Surrogate-model predictions

R-3m MoB2(10-14) on Fddd Ag2SeO4(001) by surrogate r2SCAN+rVV10 (remark: this method failed a lab check: work of separation) => separation work 2.04 J/m^2
film of hexagonal Hf3Al3C5(0001) on titanium disilicide (010) [Fddd] by surrogate r2SCAN+rVV10 => separation work 2.54 J/m^2
Fm-3m PrN(100) on P4/nmm CaHCl(001) by surrogate r2SCAN+rVV10 => separation work 0.51 J/m^2
film of tetragonal CoPt(100) on tetragonal magnesium silicon arsenide (101) by surrogate r2SCAN+rVV10 (remark: this method failed a lab check: work of separation) => separation work 2.92 J/m^2